Machine-learning estimates for materials that may not exist

Q: What does ML-r²SCAN give for the lithium gallium sulfide LiGa3S5 (Pbam, #55)?
A: The mean sound speed is 2.86 km/s.

Task: estimate the ML-r2SCAN+rVV10 result for the palladium bismuth oxide Pd8Bi4O3 (I4/mmm, #139).
Answer: mean sound speed 1.62 km/s

Task: estimate the ML-r²SCAN result for LaNi2In5 intermetallic (Immm, #71).
Answer: mean sound speed 2.43 km/s

Q: What does ML-r²SCAN give for Ba3Ca2ZrSi4N10 (I-4m2, #119)?
A: The mean sound speed is 4.08 km/s.

Q: What does ML-r²SCAN give for SrGa2SiN4 (I-42m, #121)?
A: The mean sound speed is 4.54 km/s.

Q: What does ML-r²SCAN give for MnU2Ga4 intermetallic (P4/mmm, #123)?
A: The mean sound speed is 2.53 km/s.

Q: What does ML-r²SCAN give for Pt2In4Ga3Co intermetallic (P-4m2, #115)?
A: The mean sound speed is 2.11 km/s.

Q: What does ML-r2SCAN+rVV10 give for NaTe12Br25 (P-1, #2)?
A: The mean sound speed is 1.31 km/s.

Q: What does ML-r²SCAN give for Y4ZrZn5 intermetallic (P4/mmm, #123)?
A: The mean sound speed is 2.88 km/s.

Task: estimate the ML-r²SCAN result for SbO(TaO4) (C2/c).
Answer: mean sound speed 4.16 km/s

Task: estimate the ML-r²SCAN result for S2CuGa3 (Pmm2).
Answer: mean sound speed 2.91 km/s

Q: What does ML-r²SCAN give for Ba4Nb4Br21Cl7 (P21/m)?
A: The mean sound speed is 1.57 km/s.

Q: What does ML-r²SCAN give for the vanadium magnesium rhodium oxide V2MgRhO6 (P2_1/c, #14)?
A: The mean sound speed is 4.63 km/s.

Q: What does ML-r²SCAN give for the indium thorium oxide In2Th2O7 (Fd-3m, #227)?
A: The mean sound speed is 3.06 km/s.

Q: What does ML-r²SCAN give for Pd2Ca (P-3m1)?
A: The mean sound speed is 2.38 km/s.

Q: What does ML-r²SCAN give for Hf4PSe5 (C2/m)?
A: The mean sound speed is 2.62 km/s.

Q: What does ML-r²SCAN give for CaNbGa2 (Pmc21)?
A: The mean sound speed is 3.26 km/s.

Task: estimate the ML-r2SCAN+rVV10 result for the zirconium tungsten oxide ZrWO4 (P2/c, #13).
Answer: mean sound speed 3.51 km/s

Task: estimate the ML-r²SCAN result for the platinum yttrium tin oxide Pt2Y2Sn2O (I4/mmm, #139).
Answer: mean sound speed 2.24 km/s

Q: What does ML-r²SCAN give for Zr3Te2Zn (Fd-3m, #227)?
A: The mean sound speed is 2.75 km/s.

Task: estimate the ML-r²SCAN result for the scandium indium gold selenide Sc3In4Au2Se3 (Pnma, #62).
Answer: mean sound speed 2.26 km/s

Task: estimate the ML-r²SCAN result for TiGa2 intermetallic (Cmcm, #63).
Answer: mean sound speed 3.72 km/s

Q: What does ML-r²SCAN give for Zr2Sn intermetallic (I4/mmm, #139)?
A: The mean sound speed is 2.70 km/s.

Q: What does ML-r²SCAN give for Sc6CO3N2 (C2/m, #12)?
A: The mean sound speed is 6.35 km/s.